SmZr10MnGeSb8 (P4/nmm), (001) slab
functional: ML-DFT-r2SCAN
surface energy: 0.67 J/m²

Sc6V6CuSb14As2 (P-62m)
functional: ML-DFT-r2SCAN
shear modulus: 43.8 GPa

BaMn3S4 (Cmc21), (010) surface, from the bulk band edges
functional: ML-DFT-HSE06
ionization potential: 6.32 eV

monolayer HfSe2 on 1T-TaSe2
functional: ML-r2SCAN+rVV10 with HSE06 band edges
remark: this method failed a lab check
electron barrier: 0.32 eV

Ni(001) on a Co-ended FeSi-structured CoSi(111) substrate
functional: ML-r2SCAN+rVV10
remark: this method failed a lab check
work of separation: 4.22 J/m²

In0.875Al0.125As/In0.4375Al0.5625As0.875Sb0.125, coherently strained to (001)-oriented InP
functional: ML-HSE06 + SOC
remark: this method failed a lab check
hole barrier from the first layer into the second: 0.14 eV

Fe64Hf15P21 metallic glass
functional: ML-DFT-r2SCAN
remark: a learned potential made the glass
density: 8.72 g/cm³

TlYMnSe3 (Cmcm)
functional: ML-r2SCAN+rVV10
mean electron mass: 2.40 electron masses

Ba3Zn4Ga2 (C2/m)
functional: ML-DFT-r2SCAN
plasma frequency: 2.88 eV

As2Ag3In6 (Cmmm)
functional: ML-DFT-r2SCAN
energy of formation: -0.06 eV per atom

Ba8SrTa2TeO13 (P-3m1), (0001) slab, from the bulk band edges
functional: ML-DFT-HSE06
ionization potential: 2.87 eV

ScSb3Te6 (C2/m), (40-1) slab
functional: ML-r2SCAN+rVV10
surface energy: 0.29 J/m²

Ca3ScRhO6 (R-3c)
functional: ML-DFT-r2SCAN
hole mass: 3.14 m_e

Ba2CaO3 (C2/c)
functional: ML-DFT-r2SCAN
static permittivity: 23.1

MnFeZn6 (P4/mmm), (001) slab
functional: ML-DFT-r2SCAN
adsorption energy of F by r2SCAN: -1.19 eV

Cu3Au(111) on MgWO4(010) (wolframite structure)
functional: ML-r2SCAN+rVV10 with HSE06 band edges
electron barrier: 1.06 eV